Task: estimate the ML-r²SCAN result for tetragonal Pd3Mg4LaBa4 in P4/nmm.
Answer: cohesive energy per atom with spin-orbit coupling (SOC) 2.98 eV/atom

Q: What does ML-r²SCAN give for tetragonal Ni5Rh4Ru in P4/mmm?
A: The cohesive energy per atom with spin-orbit coupling (SOC) is 4.91 eV/atom.

Task: estimate the ML-r²SCAN result for hexagonal BiGaTi4C2 in P-6m2.
Answer: cohesive energy per atom with spin-orbit coupling (SOC) 5.57 eV/atom

Task: estimate the ML-r²SCAN result for Mg8RuAu2 in C2/m.
Answer: cohesive energy per atom with spin-orbit coupling (SOC) 2.70 eV/atom

Task: estimate the ML-r²SCAN result for orthorhombic Sn4ZnCoLa2 in Amm2.
Answer: cohesive energy per atom with spin-orbit coupling (SOC) 3.79 eV/atom

Q: What does ML-r²SCAN give for Mg2Sb9As3 in Imm2?
A: The cohesive energy per atom with spin-orbit coupling (SOC) is 2.57 eV/atom.

Task: estimate the ML-r²SCAN+rVV10 result for triclinic S14H12F12Cl2N2 in P-1.
Answer: cohesive energy per atom with spin-orbit coupling (SOC) 3.11 eV/atom

Task: estimate the ML-r²SCAN result for In2Ga6Cu3Pt2Rh3 in P-4m2.
Answer: cohesive energy per atom with spin-orbit coupling (SOC) 4.11 eV/atom

Q: What does ML-r²SCAN give for LaScTi2N4 in Imma?
A: The cohesive energy per atom with spin-orbit coupling (SOC) is 6.30 eV/atom.

Q: What does ML-r²SCAN+rVV10 give for cubic manganese bismuth selenide in Fd-3m?
A: The cohesive energy per atom with spin-orbit coupling (SOC) is 3.03 eV/atom.

Task: estimate the ML-r²SCAN+rVV10 result for rhombohedral Ca8Pt3Cu3 in R-3m.
Answer: cohesive energy per atom with spin-orbit coupling (SOC) 3.83 eV/atom

Q: What does ML-r²SCAN+rVV10 give for Mn3NbPo3S5 in R3m?
A: The cohesive energy per atom with spin-orbit coupling (SOC) is 3.79 eV/atom.

Q: What does ML-r²SCAN give for monoclinic MnSrBaO3 in C2/m?
A: The cohesive energy per atom with spin-orbit coupling (SOC) is 5.19 eV/atom.

Q: What does ML-r²SCAN give for TiPd12In3 in P4/mmm?
A: The cohesive energy per atom with spin-orbit coupling (SOC) is 4.35 eV/atom.

Q: What does ML-r²SCAN give for La4Ta3Al6Pt3Rh2 in Cmcm?
A: The cohesive energy per atom with spin-orbit coupling (SOC) is 5.59 eV/atom.

Q: What does ML-r²SCAN give for MgTa2(P2O7)3 in P21/c?
A: The cohesive energy per atom with spin-orbit coupling (SOC) is 5.87 eV/atom.